Surrogate-model predictions for materials that may not exist

ML-r²SCAN run on Co3B2RuC (Immm), one boron and one cobalt atom with their lattice sites swapped, charge: 0 finished: energy to exchange two nearby atoms = 3.35 eV
ML-HSE06 run on CdMnS2 (Pmc21) finished: estimated band gap = 2.86 eV
ML-r²SCAN run on a-Si–Ta–O–N (21.5 at.% Si, 15.6 at.% Ta, 25.2 at.% O and 37.8 at.% N) (remark: a learned potential made the glass) finished: static dielectric constant = 13.1
ML-r2SCAN+U run on PdO2 (Pbcn) finished: energy of formation = -0.48 eV per atom
ML-r²SCAN run on HfSi2 on CdSe(10-10) finished: interface energy = -0.16 J/m²
ML-r2SCAN+rVV10 run on a-GeTeSe (atomic ratio Ge:Te:Se = 51:26:23) (remark: a learned potential made the glass) finished: density = 5.20 g/cm³
ML-r2SCAN+U and HSE06 run on FeRhTeO6 (P42nm) finished: static permittivity = 12.9
ML-HSE06+SOC run on In0.75Al0.25P/GaP on InP(001) (remark: this method failed a lab check) finished: electron barrier from the first layer into the second = -0.30 eV
ML-r²SCAN run on a-Si–Mg–O–N (35.6 at.% Si, 2.3 at.% Mg, 39.8 at.% O and 22.4 at.% N) (remark: a learned potential made the glass) finished: formation energy = -2.14 eV/atom
ML-r²SCAN run on MoVCo4 (C2/m) finished: estimated band gap = 0.00 eV
ML-r2SCAN+rVV10 run on Pn-3m Ag2O(110) on F-43m ZnSe(110) (remark: this method failed a lab check) finished: work of separation = 0.99 J/m²
ML-r²SCAN run on Ti4RuAl3 (P4/mmm) finished: shear modulus = 62 GPa
ML-r²SCAN run on SrHfTi2O7 (I-4m2) finished: mean electron mass = 0.76 electron masses
ML-r²SCAN run on Fr2CdTe2 (Ibam) finished: electronic permittivity = 4.63
ML-r²SCAN run on NaCu2O3(111) (Cmcm) finished: surface energy = 0.62 J/m²
ML-r²SCAN run on Fe3Ni(11-22) (P63/mmc) finished: work function = 4.35 eV
ML-r2SCAN with hybrid band edges run on GaN/a-Ta2O5 interface (remark: a learned potential made the glass; this method failed a lab check) finished: electron barrier = 1.26 eV
ML-r2SCAN with HSE06's shift run on a-La24.7Te12.7O62.5 (remark: a learned potential made the glass; this method failed a lab check) finished: estimated Tauc gap = 3.81 eV
ML-r²SCAN run on RbAg2Bi6S9F3 (P-3) finished: energy of formation = -0.86 eV per atom
ML-r²SCAN run on Li2HfO3 (C2/m) finished: shear modulus = 62 GPa
ML-r²SCAN run on CePt8 (R-3m) finished: energy of formation = -0.49 eV per atom
ML-r2SCAN+rVV10 run on amorphous Ni62Nb25In13 oxide (remark: a learned potential made the glass) finished: density = 5.60 g/cm³
ML-HSE06 run on CsDyCdTe3 (Cmcm), Rh_Cd (remark: further charges may be stable; 4f levels left out) finished: transition level above valence band (+1/0) = 0.24 eV
ML-r2SCAN+rVV10 with HSE06 band edges run on film of Ir(111) [Fm-3m] on NaBr(100) [Fm-3m] (remark: this method failed a lab check) finished: electron barrier = 2.42 eV